Surrogate-model predictions for known or invented materials:

With ML-DFT-r2SCAN, we obtain for SrSb2B4O12 (C2/c) a ΔHf of -2.33 eV per atom.
Calculations on CdS(0001) with a ScAl3 overlayer with ML-DFT-r2SCAN yield a specific interfacial energy of -0.63 J m-2.
With ML-r2SCAN+U, we obtain for LaSmAl2O6 (Pmn2_1) a valence-band hole effective mass of 2.28 m0.
With ML-DFT-r2SCAN, we obtain for the (111) surface of AgGdBr4 (Cmmm) a γ_surf of 0.14 J m-2.
Calculations on Cs2Te2 (Cmmm) with ML-GW (G0W0 from r2SCAN) yield an estimated band gap of 2.19 eV.
With ML-r2SCAN+rVV10, we obtain for Sr4SbAsO (I4mm) (remark: without LO-TO splitting) a highest phonon wavenumber at q = 0 (without LO–TO splitting) of 330 cm⁻¹.
Calculations on interstitial H in CaTi2O5 (Pbam) (in the growth regime where the defect forms most readily) with ML-r2SCAN with HSE06 band edges (remark: further charges may be stable) yield a defect formation energy at mid-gap of -0.01 eV.
With ML-r2SCAN+rVV10, we obtain for amorphous Ta76Nb18Ti6 oxide (remark: a learned potential made the glass) a Young's modulus of elasticity of 88 GPa.
Calculations on a Ti antisite on the O site in TiGeO4 (F-43m) with ML-DD-RSH-CAM (remark: further charges may be stable) yield a charge-state transition level (0/-) referenced to the VBM of 6.66 eV.
With ML-DFT-r2SCAN, we obtain for Ca4NiZnGa2 (R-3m) an unscreened plasma frequency of 4.20 eV.
With an ML model of a learned potential, we obtain for amorphous As26Se43S31 a ρ of 3.57 g/cm3.
With ML-r2SCAN with HSE06's shift, we obtain for melt-quenched amorphous TiO2-Ta2O5 (molar ratio 82.4:17.6) (remark: a learned potential made the glass; this method failed a lab check) an estimated Tauc band gap of 4.13 eV.
Calculations on the (20-3) surface of Mg2AlNi2As (C2) with ML-DFT-r2SCAN yield a γ_surf of 1.19 J m-2.
With ML-DFT-r2SCAN, we obtain for Co3Sb2Pt4Rh3 (P6_3/mmc) (remark: without LO-TO splitting) a highest phonon wavenumber at q = 0 (without LO–TO splitting) of 245 cm⁻¹.
With ML-r2SCAN+rVV10 with HSE06 band edges, we obtain for P-3m1 PtSe2(0001) on R-3m NaInSe2(10-11) (remark: this method failed a lab check) a Schottky barrier to the conduction band of 0.82 eV.
With an ML model of a dielectric-dependent hybrid+SOC, we obtain for the K0.5Ag0.5NbO3/LaAl0.75Sc0.25O3 heterojunction on a (001) BaTiO3 substrate (remark: this method failed a lab check) a valence band offset Ev(first layer) − Ev(second layer) of 0.36 eV.